# A fitted model's guesses (not simulated directly)

ML-r²SCAN+rVV10 gives 34Al2O3-58.2SnO2-7.8P2O5 glass (mol%) (remark: a learned potential made the glass) a ΔE_f of -2.45 eV per atom.

ML-r²SCAN+rVV10 gives Si0.92Ta0.08O0.916N0.749 glass (remark: a learned potential made the glass) a ΔE_f of -2.01 eV per atom.

ML-r²SCAN+rVV10 gives 59.3SiO2-23.5Ta2O5-17.3TiO2 glass (mol%) (remark: a learned potential made the glass) a ΔE_f of -3.02 eV per atom.

ML-r²SCAN+rVV10 gives Si0.68Zr0.24Mg0.08O0.713N0.804 glass (remark: a learned potential made the glass) a ΔE_f of -2.06 eV per atom.

ML-r2SCAN predicts that non-crystalline Ni87Hf8Ir5 (remark: a learned potential made the glass) has a ΔE_f of -0.01 eV per atom.

ML-r²SCAN+rVV10 gives 71PbO-29ZnO glass (mol%) (remark: a learned potential made the glass) a ΔE_f of -1.30 eV per atom.

ML-r2SCAN predicts that non-crystalline Fe70Ni18Ta12 (remark: a learned potential made the glass) has a ΔE_f of 0.09 eV per atom.

ML-r²SCAN+rVV10 predicts that Ge24S36Se40 glass (remark: a learned potential made the glass) has a ΔE_f of -0.16 eV per atom.

ML-r²SCAN+rVV10 gives Ge42Si25Se33 glass (remark: a learned potential made the glass) a ΔE_f of -0.04 eV per atom.

ML-r²SCAN+rVV10 gives amorphous As87Sr13 oxynitride with 73% N (remark: a learned potential made the glass) a ΔE_f of -0.64 eV per atom.

ML-r²SCAN+rVV10 gives 39.5Al2O3-18.4Ta2O5-17.5Nb2O5-24.6TiO2 glass (mol%) (remark: a learned potential made the glass) a ΔE_f of -3.09 eV per atom.

ML-r²SCAN+rVV10 predicts that Ge4Se82As14 glass (remark: a learned potential made the glass) has a ΔE_f of 0.02 eV per atom.

ML-r²SCAN+rVV10 predicts that amorphous Mg67Cu27Zn6 oxide (remark: a learned potential made the glass) has a ΔE_f of -2.31 eV per atom.

ML-r²SCAN+rVV10 predicts that Sb36Ge17P6Se41 glass (remark: a learned potential made the glass) has a ΔE_f of -0.06 eV per atom.

ML-r²SCAN+rVV10 predicts that amorphous Al73Si15Sr12 oxide (remark: a learned potential made the glass) has a ΔE_f of -3.21 eV per atom.

ML-r²SCAN+rVV10 predicts that Zr62Al29H9 glass (ρ = 2.766 g/cm³) (remark: a learned potential made the glass) has a ΔE_f of -0.06 eV per atom.

ML-r²SCAN+rVV10 predicts that Zr11As5Te84 glass (remark: a learned potential made the glass) has a ΔE_f of -0.06 eV per atom.

ML-r²SCAN+rVV10 predicts that C43Si16N41 glass (ρ = 2.467 g/cm³) (remark: a learned potential made the glass) has a ΔE_f of -0.32 eV per atom.

ML-r²SCAN+rVV10 predicts that Ge66Te18Se16 glass (remark: a learned potential made the glass) has a ΔE_f of 0.07 eV per atom.

ML-r2SCAN predicts that Si66Zr25B9 glass (remark: a learned potential made the glass) has a ΔE_f of -0.13 eV per atom.

ML-r²SCAN+rVV10 predicts that 47.1Al2O3-31.9SiO2-12.6La2O3-8.4Y2O3 glass (mol%) (remark: a learned potential made the glass) has a ΔE_f of -3.33 eV per atom.

ML-r²SCAN+rVV10 gives amorphous Al75N11Zr8B6 oxide (remark: a learned potential made the glass) a ΔE_f of -3.08 eV per atom.

ML-r²SCAN+rVV10 predicts that 48.8B2O3-13.8Ta2O5-26GeO2-11.4SiO2 glass (mol%) (remark: a learned potential made the glass) has a ΔE_f of -2.50 eV per atom.

ML-r²SCAN+rVV10 predicts that H29Si39Nb23N9 glass (ρ = 2.296 g/cm³) (remark: a learned potential made the glass) has a ΔE_f of -0.14 eV per atom.